Q: What does ML-HSE06 + SOC give for the ZnCdSe (Zn fraction 0.375)–InGaP (In fraction 0.9375) heterointerface on a (001) InP substrate (remark: this method failed a lab check)?
A: The valence band offset (Zn0.375Cd0.625Se relative to In0.9375Ga0.0625P) is -0.35 eV.

Task: estimate the ML-HSE06 + SOC result for the SiGe (Ge fraction 0.28125)–ZnSSe (Se fraction 0.8125) heterointerface on a (110) Ge substrate (remark: this method failed a lab check).
Answer: valence band offset (Si0.71875Ge0.28125 relative to ZnS0.1875Se0.8125) 1.14 eV

Task: estimate the ML-HSE06 + SOC result for the In0.5625Al0.0625Ga0.375As–Zn0.5Cd0.3125Mg0.1875Te heterointerface on a (001) ZnTe substrate (remark: this method failed a lab check).
Answer: valence band offset (In0.5625Al0.0625Ga0.375As relative to Zn0.5Cd0.3125Mg0.1875Te) 0.17 eV

Task: estimate the ML-HSE06 + SOC result for MgS0.3125Te0.6875/In0.3125Ga0.6875Sb on Al0.8125Ga0.1875Sb(001) (remark: this method failed a lab check).
Answer: valence band offset (MgS0.3125Te0.6875 relative to In0.3125Ga0.6875Sb) -1.59 eV

Q: What does ML-HSE06 + SOC give for the InGaAs (In fraction 0.9375)–InGaSb (In fraction 0.0625) heterointerface on a (001) GaSb substrate (remark: this method failed a lab check)?
A: The valence band offset (In0.9375Ga0.0625As relative to In0.0625Ga0.9375Sb) is -0.57 eV.

Q: What does ML-HSE06 + SOC give for In0.875Al0.125P/In0.4375Ga0.5625As on InAs(001) (remark: this method failed a lab check)?
A: The valence band offset (In0.875Al0.125P relative to In0.4375Ga0.5625As) is -0.44 eV.

Task: estimate the ML-HSE06 + SOC result for the Si–SiGe (Ge fraction 0.0625) heterointerface on a (001) Si0.25Ge0.75 substrate (remark: this method failed a lab check).
Answer: valence band offset (Si relative to Si0.9375Ge0.0625) -0.03 eV

Task: estimate the ML-HSE06 + SOC result for the InAlN (In fraction 0.0625)–In0.0625Al0.1875Ga0.75N heterointerface on a (10−10) In0.125Ga0.875N substrate (remark: this method failed a lab check).
Answer: valence band offset (In0.0625Al0.9375N relative to In0.0625Al0.1875Ga0.75N) -0.40 eV